Properties predicted by machine learning for materials that may not exist (not calculations)

feldspar-type SrGa₂Si₂O₈, Cr_Ga, at the allowed chemical potentials that minimize its formation energy by ML-r²SCAN with HSE06 band edges (remark: further charges may be stable) => formation energy with Fermi level in mid gap 1.2 eV
P10 Si7 Sr1 (P1), Ge_P, at the allowed chemical potentials that minimize its formation energy by ML-r²SCAN with HSE06 band edges (remark: further charges may be stable) => formation energy with Fermi level in mid gap 0.9 eV
Ga2 In1 Te3 (C2/m), Hᵢ, at the allowed chemical potentials that minimize its formation energy by ML-r²SCAN+rVV10 with HSE06 band edges (remark: further charges may be stable) => formation energy with Fermi level in mid gap 1.6 eV
tetragonal zirconium(IV) oxide, Rh_Zr, at the allowed chemical potentials that minimize its formation energy by ML-r²SCAN with HSE06 band edges (remark: further charges may be stable) => formation energy with Fermi level in mid gap 1.2 eV
zinc silicon nitride (Pna2₁), Ga_Si, at the allowed chemical potentials that minimize its formation energy by ML-r²SCAN with HSE06 band edges (remark: further charges may be stable) => formation energy with Fermi level in mid gap 1.0 eV
GaAl2P3 (Cc), Sc on Al's site by an ML model of the study of a defect (r²SCAN, against HSE06's band edges) (remark: further charges may be stable) => defect's formation energy in mid-gap, under the growth that favours it 1.7 eV
Ga1 Hg2 Li1 S4 (I4̄2m), Vac_Hg, at the allowed chemical potentials that minimize its formation energy by ML-r²SCAN with HSE06 band edges (remark: further charges may be stable) => formation energy with Fermi level in mid gap 1.7 eV
As1 Rh1 Sb1 (P2₁/c), Sn_As, at the allowed chemical potentials that minimize its formation energy by ML-r²SCAN with HSE06 band edges (remark: further charges may be stable) => formation energy with Fermi level in mid gap 0.5 eV